Within ML-DFT-r2SCAN, Yb8ZnGa24Cu7 (space group C2/m) is found to have a plasma frequency of 3.15 eV.

Pt9Cr2Hf (space group #123) was studied in ML-DFT-r2SCAN, where its plasma frequency equals 3.94 eV.

Within ML-DFT-r2SCAN, Al11MnCa (space group #12) is found to have a plasma frequency of 4.28 eV.

Within ML-DFT-r2SCAN, CaPtN (space group P42/mmc) is found to have a plasma frequency of 5.24 eV.

Pd3Cu4In4Ba9 (space group #166) was studied in ML-DFT-r2SCAN, where its plasma frequency equals 1.85 eV.

GaNi2Y7 (space group #137) was studied in ML-r2SCAN, from the Fermi surface, where its average plasma frequency equals 1.41 eV.

Al3CuNi (space group #10) was studied in ML-DFT-r2SCAN, where its plasma frequency equals 5.63 eV.

Within ML-DFT-r2SCAN, Mg2Pd2Al (space group Immm) is found to have a plasma frequency of 6.65 eV.

Ag2PdCa3 (space group #123) was studied in ML-DFT-r2SCAN, where its plasma frequency equals 5.68 eV.

Within ML-DFT-r2SCAN, Ni27Ti8Ta4 (space group #107) is found to have a plasma frequency of 2.36 eV.

InAg2Ba (space group #194) was studied in ML-DFT-r2SCAN, where its plasma frequency equals 4.83 eV.

Within ML-DFT-r2SCAN, Pt2Ni (space group #166) is found to have a plasma frequency of 6.91 eV.

ScCeGeSi2 (space group #63) was studied in ML-DFT-r2SCAN, where its plasma frequency equals 2.66 eV.

Y2PtTe2 (space group R-3m) was studied in ML-DFT-r2SCAN, where its plasma frequency equals 1.63 eV.

TaLu2N3 (space group #123) was studied in ML-DFT-r2SCAN, where its plasma frequency equals 5.93 eV.

Within ML-DFT-r2SCAN, NiCuV3AsS7 (space group #2) is found to have a plasma frequency of 1.06 eV.

Within ML-DFT-r2SCAN, AlIr6Co (space group #123) is found to have a plasma frequency of 4.32 eV.

Within ML-DFT-r2SCAN, HfCrAs (space group P-62m) is found to have a plasma frequency of 2.12 eV.

Sr2CaMg2ZrGa3 (space group Imm2) was studied in ML-DFT-r2SCAN, where its plasma frequency equals 2.35 eV.

Within ML-DFT-r2SCAN, Ni5CaGe3 (space group #127) is found to have a plasma frequency of 3.22 eV.

Within ML-DFT-r2SCAN, Au2AgMg3 (space group #65) is found to have a plasma frequency of 8.12 eV.

Within ML-DFT-r2SCAN, FeTi2WN (space group #123) is found to have a plasma frequency of 3.83 eV.

AgVLa3 (space group #65) was studied in ML-DFT-r2SCAN, where its plasma frequency equals 2.33 eV.

RuNi3Si2 (space group #26) was studied in ML-DFT-r2SCAN, where its plasma frequency equals 2.45 eV.